Calculated results with some random noise added

According to approximate HSE06 hybrid DFT, Ga on In's site next to Si on In's site in bixbyite In2O3 in Ia-3 has a complex binding energy (> 0 is attractive) for neutral pair from neutral constituents of 0.17 eV.